# Machine-learning estimates for materials that may not exist (not calculations)

## Be3GeAs2Te2 [P-4m2]
ML-r²SCAN results
shear modulus of elasticity: 50 GPa

## glassy (Ta2O5)0.333(HfO2)0.427(MgO)0.24
ML-r²SCAN results
remark: a learned potential made the glass
total dielectric constant (electronic + ionic): 18

## LiAg4Al3 [I4/mmm]
ML-r²SCAN results
incompressibility: 94 GPa

## NaFeAs2O7 [C2]
ML-r2SCAN+U and HSE06 results
static relative permittivity: 12

## Zn(10-10)/monolayer phosphorene contact
ML-r2SCAN+rVV10 with HSE06 band edges results
remark: this method failed a lab check
n-type barrier height: 0.4 eV

## Mg2P2Se6 [R-3], substitutional Br on the Se site
ML-DD-RSH-CAM results
remark: further charges may be stable
transition level ε(0/+) measured from the VBM: 1.6 eV

## CaZnSiO4 [Pnma]
ML-r²SCAN results
average electron effective mass: 0.4 m_e

## I4/mcm Hf2Ge(112) on F-43m CuI(110)
ML-r2SCAN+rVV10 with HSE06 band edges results
remark: this method failed a lab check
n-type barrier height: 1.3 eV

## KCd2BO4 [I-42m]
ML-HSE results
estimated VBM–CBM gap: 2.5 eV

## BPO4(100) deposited on TiC(100)
ML-r2SCAN+rVV10 results
remark: this method failed a lab check
W_sep: 0.4 J m⁻²

## cubic HfO2(111) on MgO2H2(0001)
ML-r2SCAN+rVV10 with HSE06 band edges results
valence band offset ΔE_v (positive if lower in MgO2H2): -1.8 eV

## glassy Mg0.79Si0.21O0.68N0.35
ML-r²SCAN results
remark: a learned potential made the glass
formation energy E_f: -2.2 eV/atom

## (110) BaGeS2 surface [Pna21]
ML-r²SCAN results
VBM depth below vacuum: 4.1 eV

## P-3m1 CaO2H2(0001) on Fm-3m CaF2(110)
ML-r2SCAN+rVV10 results
remark: this method failed a lab check
W_sep: 0.7 J m⁻²

## Mg2SbAs3O12 [Pm]
ML-HSE results
estimated VBM–CBM gap: 3.9 eV

## ScNb3Mn8 [R3m]
ML-r²SCAN results
incompressibility: 90 GPa

## MnAlB9Ru9S [P-31m]
ML-r²SCAN results
Drude plasma energy ħΩ_p: 2.9 eV

## glassy Ga6Si23B43Se28 (at.%)
an ML model of a learned potential results
density: 3.9 g cm⁻³

## Sr7P4H10 [Immm]
ML-r²SCAN results
average electron effective mass: 0.7 m_e

## I41/amd Sn(100) on Pmmn Cu3Sn(001)
ML-r2SCAN+rVV10 results
remark: this method failed a lab check
W_sep: 1.3 J m⁻²

## Li2VO(P2O7) [P21/c]
ML-HSE results
optical permittivity ε_opt: 2.7

## Fe(110)/monolayer α-In2Se3 (tetrahedral In down) contact
ML-r2SCAN+rVV10 with HSE06 band edges results
remark: this method failed a lab check
n-type barrier height: 0.4 eV

## YTi6Tl2N6 [Cm]
ML-r²SCAN results
shear modulus of elasticity: 84 GPa

## LiLaZnAs2 [P3m1]
ML-r²SCAN results
estimated VBM–CBM gap: 0.9 eV

## Ga2O3 [C2/m], Mg on Ga's site
ML-r2SCAN with HSE06 band edges results
remark: further charges may be stable
transition level ε(-/0) measured from the VBM: 1.2 eV

## amorphous Ta0.6Lu0.4O2.1/GaN
ML-r2SCAN with hybrid band edges results
remark: a learned potential made the glass; this method failed a lab check
CBO (barrier for electrons): 1.6 eV

## In0.8125Al0.1875Sb/InSb on In0.75Ga0.25Sb(001)
ML-HSE06+SOC results
remark: this method failed a lab check
valence band offset ΔE_v (positive if lower in InSb): -0.1 eV

## Pb(100)/monolayer MoTe2 contact
ML-r2SCAN+rVV10 results
rigid work of separation: 0.4 J m⁻²

## amorphous Zr0.6Si0.4O1.22N0.52 on 4H-SiC
ML-r2SCAN with hybrid band edges results
remark: a learned potential made the glass; this method failed a lab check
CBO (barrier for electrons): 0.5 eV

## BaNaFeN2 [C2/m], (11-1) surface
ML-r²SCAN results
VBM depth below vacuum: 1.7 eV

## GaFe3Bi2O8 [I4mm]
ML-HSE results
optical permittivity ε_opt: 5.8

## BSe2 [P21/c]
ML-r2SCAN+rVV10 results
heat of formation: -0.1 eV/atom